Learned estimates of DFT results for known or invented materials.

1. amorphous Hf79H21 oxide: ML-r2SCAN (remark: a learned potential made the glass) ε(0) 18